# ML estimates for possibly hypothetical materials

ML-HSE06 predicts that SrAl2Sb2O7 [R32, rhombohedral] has an electronic permittivity of 3.1.
ML-r2SCAN and PBEsol+U predicts that Ag2Cr2SiS6 [C2/m, monoclinic] has an electronic permittivity of 8.
ML-r²SCAN predicts that Sr6La2Ga4O15 [Cc, monoclinic] has an electronic permittivity of 3.6.
ML-r²SCAN predicts that K2RbNaTi2O6 [C2/c] has an electronic permittivity of 3.0.
ML-r²SCAN gives K2SnH3Au [I4/mmm, tetragonal] an electronic permittivity by r2SCAN of 7.0.
ML-r²SCAN gives CaZnOS [P6_3mc, hexagonal] an electronic permittivity of 4.5.
ML-HSE06 gives SrMn(BO3)2 [R-3] an electronic permittivity of 3.9.
ML-r²SCAN gives NaY2Al3Hf2O12 [Cc] an electronic permittivity of 3.8.
ML-r²SCAN predicts that Y7Cu2SbP2Se17 [P6_3, hexagonal] has an electronic permittivity of 9.
ML-r²SCAN predicts that Si7SnN10O [P2_1, monoclinic] has an electronic permittivity by r2SCAN of 3.9.
ML-r²SCAN predicts that Ta2O3At4 [C2/c] has an electronic permittivity by r2SCAN of 7.1.
ML-HSE06 predicts that K4CuSi2O7 [P-1] has an electronic permittivity of 2.5.